Formula  Space group  Method  Result
Pb2In7LiS13  C2/m, No. 12  ML-r2SCAN, quasi-harmonic to first order  mean linear thermal expansion coefficient at 300 K from r2SCAN 14.6 ppm/K
Fr3As  P63/mmc, No. 194  ML-r2SCAN+rVV10, quasi-harmonic to first order  mean linear thermal expansion coefficient at 300 K from r2SCAN 27.0 ppm/K
Sr3Sm4O9  R3  ML-r2SCAN, quasi-harmonic to first order  mean linear thermal expansion coefficient at 300 K from r2SCAN 7.9 ppm/K
Al2Te3As4  P-1, No. 2  ML-r2SCAN+rVV10  orientation-averaged linear expansion coefficient α(300 K) 10.9 ppm/K
Al2SiO5  Pmmn, No. 59  ML-DFT (r2SCAN)  orientation-averaged linear expansion coefficient α(300 K) 4.7 ppm/K
Cu2SiO4  Cm, No. 8  ML-r2SCAN, quasi-harmonic to first order  mean linear thermal expansion coefficient at 300 K from r2SCAN 7.3 ppm/K
In2CsSbSe2  P-4m2, No. 115  ML-DFT (r2SCAN)  orientation-averaged linear expansion coefficient α(300 K) 12.3 ppm/K
B18Se21N4  R32  ML-r2SCAN, quasi-harmonic to first order  mean linear thermal expansion coefficient at 300 K from r2SCAN 7.6 ppm/K
LaMn3  Pm-3m  ML-DFT (r2SCAN)  orientation-averaged linear expansion coefficient α(300 K) 17.8 ppm/K
YDyGd2La2O9  C2, No. 5  ML-r2SCAN, quasi-harmonic to first order  mean linear thermal expansion coefficient at 300 K from r2SCAN 7.3 ppm/K
Ga3CsSi3TeP5  P21, No. 4  ML-DFT (r2SCAN)  orientation-averaged linear expansion coefficient α(300 K) 9.5 ppm/K
TiTaSbO6  P-1  ML-DFT (r2SCAN)  orientation-averaged linear expansion coefficient α(300 K) 5.8 ppm/K